Surrogate-model predictions for possibly hypothetical materials (not simulated directly):

The Ti_In + In_Ti antisite pair in EuTiIn in Pnma (charge: 0) was studied in ML-r2SCAN, where its total energy change on exchanging the positions of two nearby atoms equals 1.09 eV.
Within ML-r2SCAN+rVV10, the Al_S + S_Al antisite pair in Al2S in P31m (charge: 0) is found to have a total energy change on exchanging the positions of two nearby atoms of 1.79 eV.
Within ML-r2SCAN, Nb and W on each other's sites in W7Nb in Im-3m (charge: 0) is found to have a total energy change on exchanging the positions of two nearby atoms of -0.04 eV.
The Au_Sn + Sn_Au antisite pair in KSn3Te6Au2 in P-1 (charge: 0) was studied in ML-r2SCAN+rVV10, where its total energy change on exchanging the positions of two nearby atoms equals 0.56 eV.